Crystal & Functional & Remark & Result \\
\hline
melt-quenched amorphous Ge$_{93}$C$_7$ (2.232 g/cc) & ML-r²SCAN+rVV10 & a learned potential made the glass & E 95 GPa \\
Fm-3m NaH(100) on Fm-3m RaF2(110) & ML-r²SCAN+rVV10 with HSE06 band edges & - & valence band offset (film relative to the substrate) 3.95 eV \\